Output of a DFT surrogate for real and hypothetical materials.

ML-r²SCAN gives a LaPt(010) slab [Pnma, #62] a work function φ of 2.82 eV.